A fitted model's guesses (not first-principles results):

When Rb2LiDyCl6 (P213) is calculated with ML-r²SCAN and r²SCAN+rVV10, the optical permittivity ε_opt is 2.7.

We ran ML-HSE06 on Sr3Al2Ga2As6 (I-42d) and found that its optical permittivity ε_opt is 9.

When Ga2Ni6Mo4O21 (C2/m) is calculated with ML-r²SCAN+U, the optical permittivity ε_opt is 4.4.

We ran ML-r2SCAN on Na2TiF6 (P4_2/mnm) and found that its optical permittivity ε_opt is 2.1.